Machine-learning estimates, not calculations

surrogate r²SCAN+rVV10 gives the interface between Sb(0001) and molybdenum disilicide-type WSi2(110) (remark: this method has passed no lab check, and failed one on pairs that react) a W_sep of 1.46 J/m2. surrogate r²SCAN+rVV10 predicts that I4/m Ti4O5(101)/P4/nmm HfSiS(001) has a W_sep of 1.69 J/m2. surrogate r²SCAN+rVV10 gives Cmcm YGe(010)/Fm-3m Pt(110) a W_sep of 4.61 J/m2. surrogate r²SCAN+rVV10 predicts that I4/mmm TaNi2(001) on P6222 NbSi2(0001) has a W_sep of 4.48 J/m2. surrogate r²SCAN+rVV10 gives Pnma Sr2Si(001) on P42/mmc PtS(112) a W_sep of 2.34 J/m2. surrogate r²SCAN+rVV10 gives Fd-3m ZrW2(110) on P-3m1 CaMg2As2(0001) (remark: this method failed a lab check: work of separation) a W_sep of 2.21 J/m2. surrogate r²SCAN+rVV10 predicts that the interface between RuAl(110) and rock salt-type KCl(001) (remark: this method failed a lab check: a work of adhesion's change between two substrates) has a W_sep of 0.43 J/m2. surrogate r²SCAN+rVV10 gives P63/mmc NbSe2(0001) on P6/mmm ThNi2(0001) a W_sep of 2.34 J/m2. surrogate r²SCAN+rVV10 predicts that Pm-3m SmRh(111)/Pm-3m PrCd(111) has a W_sep of 2.8 J/m2. surrogate r²SCAN+rVV10 gives Sr(111) on Li2O(110) (antifluorite structure) (remark: this method failed a lab check: a work of adhesion's change between two substrates) a W_sep of 0.55 J/m2. surrogate r²SCAN+rVV10 gives R-3c InBO3(10-11)/Pnma Ca2SiO4(010) a W_sep of 2.11 J/m2. surrogate r²SCAN+rVV10 gives P6_3/mcm Zr5Si3(0001)/R-3m RbLuS2(0001) (remark: this method failed a lab check: work of separation) a W_sep of 0.87 J/m2. surrogate r²SCAN+rVV10 gives Pm-3m PrCd(110) on Fm-3m TiN(100) a W_sep of 1.49 J/m2. surrogate r²SCAN+rVV10 gives Fddd TiSi2(010) on Fmmm Rb2P3(111) (remark: this method failed a lab check: work of separation) a W_sep of 1.12 J/m2. surrogate r²SCAN+rVV10 predicts that P6_3/m Nb3Se4(10-10)/P4/mmm TiAlN2(001) [rock salt (100)] has a W_sep of 1.63 J/m2. surrogate r²SCAN+rVV10 gives Fd-3m Lu2Ti2O7(110)/Pca2_1 ZrO2(110) a W_sep of 2.14 J/m2. surrogate r²SCAN+rVV10 predicts that Cmcm VB(010)/I-42d CuGaS2(110) (remark: this method failed a lab check: work of separation) has a W_sep of 2.6 J/m2. surrogate r²SCAN+rVV10 predicts that Pm-3m BaSnO3(110)/P4mm PbTiO3(100) has a W_sep of 1.81 J/m2. surrogate r²SCAN+rVV10 predicts that I4_1/amd Sn(110)/Pnnm OsSb2(010) (remark: this method failed a lab check: work of separation) has a W_sep of 1.53 J/m2. surrogate r²SCAN+rVV10 gives Fm-3m Yb(100) on Fm-3m MgO(100) (remark: this method failed a lab check: work of separation) a W_sep of 0.41 J/m2. surrogate r²SCAN+rVV10 predicts that P6_3/mmc Os(10-11)/I4_1/amd Sn(110) has a W_sep of 3.37 J/m2. surrogate r²SCAN+rVV10 gives Pnnm CuSe2(010)/Pnma SrV2O6(001) (remark: this method failed a lab check: work of separation) a W_sep of 0.39 J/m2. surrogate r²SCAN+rVV10 predicts that Fm-3m ThP(100)/Im-3m Li(100) has a W_sep of 1.06 J/m2. surrogate r²SCAN+rVV10 gives Im-3m Ir3Ge7(100)/Fm-3m Co2MnGa(100) a W_sep of 3.33 J/m2. surrogate r²SCAN+rVV10 predicts that R-3m CuRhO2(10-14)/P4_2/nmc HfO2(101) has a W_sep of 1.26 J/m2. surrogate r²SCAN+rVV10 gives P6/mmm BaAg5(0001)/Pm-3m PrB6(111) a W_sep of 1.6 J/m2. surrogate r²SCAN+rVV10 predicts that P6/mmm YSi2(10-11)/P6/mmm LaGa2(0001) has a W_sep of 2.06 J/m2. surrogate r²SCAN+rVV10 gives Im-3m Ta(110)/Fm-3m Rh2P(111) a W_sep of 4.1 J/m2. surrogate r²SCAN+rVV10 predicts that Fm-3m LaSb(100) on P63mc CdS(10-10) (remark: this method failed a lab check: work of separation) has a W_sep of 0.76 J/m2. surrogate r²SCAN+rVV10 predicts that Fm-3m Cu(110)/Fd-3m ScNi2(110) has a W_sep of 3.95 J/m2. surrogate r²SCAN+rVV10 gives P-3m1 MgI2(0001)/P6_3/mmc K3Sb(10-10) a W_sep of 0.16 J/m2. surrogate r²SCAN+rVV10 gives Fm-3m TbAs(100) on I-42m V3S(110) a W_sep of 1.94 J/m2.